Values estimated by a neural network for real and hypothetical materials:

We ran ML-r²SCAN+rVV10 on amorphous silicon germanium bismuth lanthanum oxide (Si₀.₃₆Ge₀.₂₇Bi₀.₂₆La₀.₁₁O₁.₈₁₅) (remark: a learned potential made the glass) and found that its density (d) is 5.1 g/cm3.

When a-Se-Si-Ge (26 at.% Si and 23 at.% Ge, balance Se) is calculated with ML-r²SCAN+rVV10 (remark: a learned potential made the glass), the density (d) is 3.9 g/cm3.